A fitted model's guesses for materials that may not exist (not simulated directly):

Calculations on bilayer AlGeTe3 with ML-r²SCAN+rVV10 (remark: this method failed a lab check) yield a work of separation of 0.249 J/m². Calculations on two-layer SnPHO3 with ML-r²SCAN+rVV10 (remark: this method failed a lab check) yield a work of separation of 0.320 J/m².